Within ML-r2SCAN+rVV10 with HSE06 band edges, Bi (0001) deposited on Al-ended γ-LiAlO2-type LiAlO2 (101) is found to have an electron injection barrier of 3.0 eV. Within ML-r2SCAN+U, ZrV4O12 (R-3) is found to have a predicted electronic band gap of 2.8 eV.